Si₄Ag₂Te₅Se₂S₂ (Cmc2₁, #36), (010) surface plane, from the bulk band edges by ML-r2SCAN+rVV10 -> ionization potential (IP) 5.3 eV
Fe₂MoO₆ (P4₂/mnm, #136), (110) surface plane, from the bulk band edges by ML-r2SCAN meta-GGA -> ionization potential (IP) 7.4 eV
Zn₂(TeO₃)Cl₂ (Pccn, #56), (010) surface plane, from the bulk band edges by ML-r2SCAN meta-GGA -> ionization potential (IP) 7.7 eV
Y₄Ti₃O₁₂ (Pc, #7), (010) surface plane, from the bulk band edges by ML-HSE06 hybrid DFT -> ionization potential (IP) 7.5 eV
Bi₂O₂Se (bismuth oxyselenide) (P1, #1), (321) surface plane, from the bulk band edges by ML-r2SCAN meta-GGA -> ionization potential (IP) 4.9 eV
Rb2SnF6 (P42/mnm), (001) surface, from the bulk band edges by ML-HSE06 hybrid DFT -> ionization potential (IP) 8.7 eV
Sr₄SeO₃ (C2/m, #12), (311̄) surface plane, from the bulk band edges by ML-HSE06 hybrid DFT -> ionization potential (IP) 4.3 eV
BaMoO₃ (C222₁, #20), (041) surface plane, from the bulk band edges by ML-r2SCAN+U -> ionization potential (IP) 3.6 eV
Th(MgH₄)₂ (Fddd, #70), (111) surface plane, from the bulk band edges by ML-HSE06 hybrid DFT -> ionization potential (IP) 6.1 eV
SrSnN2 (I-42d), (101) surface, from the bulk band edges by ML-HSE06 hybrid DFT -> ionization potential (IP) 3.4 eV
Ca₂Si₇O₁₆ (P4̄b2, #117), (221) surface plane, from the bulk band edges by ML-HSE06 hybrid DFT -> ionization potential (IP) 8.3 eV
C6H20N2S6 (P2/c), (121) surface, from the bulk band edges by ML-r2SCAN meta-GGA -> ionization potential (IP) 5.2 eV
Eu(AlH₄)₂ (Pbcn, #60), (001) surface plane, from the bulk band edges by ML-r2SCAN meta-GGA -> ionization potential (IP) 3.8 eV
BaAu2O4 (I41/a), (121) surface, from the bulk band edges by ML-r2SCAN meta-GGA -> ionization potential (IP) 5.8 eV
BaSbTe₃ (P2₁2₁2₁, #19), (110) surface plane, from the bulk band edges by ML-r2SCAN meta-GGA -> ionization potential (IP) 4.6 eV
Zn₂AcTaO₆ (C2/m, #12), (001) surface plane, from the bulk band edges by ML-HSE06 hybrid DFT -> ionization potential (IP) 5.8 eV